1. orthorhombic LaCo3O6 in Cmcm: ML-HSE estimated band-gap energy 3.93 eV
2. monoclinic Na3PtCo3O8 in C2/m: ML-G0W0 with spin-orbit coupling estimated band-gap energy 3.05 eV
3. Ta2Ti4ZnNb in R-3m: ML-HSE estimated band-gap energy 0.00 eV
4. orthorhombic InF3 in Cmcm: ML-HSE estimated band-gap energy 6.38 eV
5. tetragonal Li2Ba3Se2F4 in I4/mmm: ML-HSEsol estimated band-gap energy 3.73 eV
6. tetragonal Sr4GeS5 in I4: ML-HSE estimated band-gap energy 3.13 eV
7. orthorhombic RbLaNiS2 in Pmmm: ML-HSE estimated band-gap energy 0.81 eV
8. rhombohedral Cs4K4H3Br2ClF2 in R-3m: ML-HSE estimated band-gap energy 4.75 eV
9. triclinic LiCoBr2F in P-1: ML-HSE estimated band-gap energy 3.88 eV
10. orthorhombic ZrTeSe2 in Pnma: ML-HSE estimated band-gap energy 0.67 eV
11. cubic Rb2Mn2(SO4)3 in P2_13: ML-HSE estimated band-gap energy 5.94 eV
12. K3BiCl6 in P21/c: ML-HSEsol estimated band-gap energy 5.03 eV
13. monoclinic BaCr7Si7S7O9 in P2_1: ML-HSE estimated band-gap energy 1.30 eV
14. trigonal Pb8Bi15AcO48 in P312: ML-HSE estimated band-gap energy 0.39 eV
15. rhombohedral LaCoInO5 in R-3: ML-HSE estimated band-gap energy 2.42 eV
16. monoclinic CsRb5Zn2CuH12 in Cm: ML-HSE estimated band-gap energy 2.78 eV
17. Rb3CuF6 in P21/c: ML-HSE estimated band-gap energy 4.22 eV
18. monoclinic Ba16Hf8S35 in P2_1/c: ML-HSE estimated band-gap energy 1.28 eV
19. orthorhombic ScTiGaSi2O9 in Amm2: ML-HSE estimated band-gap energy 4.60 eV
20. monoclinic Zn2AlPN4 in Pc: ML-HSE estimated band-gap energy 4.70 eV
21. tetragonal Ba2CdI2O8 in I4_1/acd: ML-HSE estimated band-gap energy 4.42 eV
22. cubic Rb2MnSnCl6 in Fm-3m: ML-HSE estimated band-gap energy 3.46 eV
23. tetragonal CsNbO3 in P4mm: ML-HSE estimated band-gap energy 3.37 eV
24. K2Na20Zr6Sn4O27 in P-1: ML-HSE estimated band-gap energy 3.02 eV
25. orthorhombic Y2Mn4Hg2O11 in Pnma: ML-HSE estimated band-gap energy 2.06 eV
26. tetragonal Hg3P2 in P-4m2: ML-HSE estimated band-gap energy 0.00 eV
27. triclinic RbCoF4 in P-1: ML-HSE estimated band-gap energy 4.18 eV
28. tetragonal SrCu2F8 in I422: ML-HSE estimated band-gap energy 3.98 eV
29. Rb3Ra2UO6 in C2/m: ML-HSE estimated band-gap energy 3.16 eV
30. hexagonal Rb4Na2BiSb in P-6m2: ML-HSE estimated band-gap energy 0.51 eV
31. orthorhombic Cu3RhF8 in C222: ML-HSE estimated band-gap energy 0.05 eV
32. rhombohedral BaSrSiO3(SeN2) in R3c: ML-PBE0 estimated band-gap energy 5.37 eV